Task: estimate the ML-r2SCAN result for Ca2Cu4AsP3 (P-4m2).
Answer: Fermi velocity v$_{F}$ (rms) 6.96 ×10⁵ m/s

Q: What does ML-r2SCAN give for W$_{4}$CrAl$_{3}$ (P4/mmm, #123)?
A: The Fermi velocity v$_{F}$ (rms) is 4.11 ×10⁵ m/s.

Q: What does ML-r2SCAN give for Co$_{4}$Al$_{3}$Ge (Pmmm, #47)?
A: The Fermi velocity v$_{F}$ (rms) is 5.56 ×10⁵ m/s.

Q: What does ML-r2SCAN+rVV10 give for Y$_{6}$Ge$_{5}$Te (Amm2, #38)?
A: The Fermi velocity v$_{F}$ (rms) is 4.36 ×10⁵ m/s.